# Neural-network predictions for materials that may not exist (not calculations)

ML-r²SCAN+rVV10 gives Bi31TcAs16S32 [No. 6] an estimated band-gap energy of 0.32 eV.
ML-r²SCAN predicts that the (001) surface of BeAlVO4 [P4122] has an E_surf of 1.75 J m⁻².
ML-r²SCAN predicts that Ca3Y9Pu3URh4 [No. 47] has a ħω_p of 1.44 eV.
ML-r²SCAN predicts that HfSnGeO6 [P42nm] has a modulus of rigidity (G) of 111 GPa.
ML-r²SCAN predicts that MgCr4Se8 [No. 216] has a bulk modulus B_0 of 53 GPa.
ML-HSE06 + spin-orbit coupling predicts that the junction between InxGa1−xP (x = 0.5) and In0.4375Al0.25Ga0.3125P, coherently strained to (001)-oriented GaAs (remark: this method failed a lab check) has a conduction band offset E_c(In0.4375Al0.25Ga0.3125P) − E_c(In0.5Ga0.5P) of 0.09 eV.
ML-r²SCAN+U gives MnV4Sn2Mo3O22 [No. 1] an effective hole mass of 10.9 m_e.
ML-RPBE gives Am3Se2Te2 (211) [No. 199] a RPBE adsorption energy of C of 3.95 eV.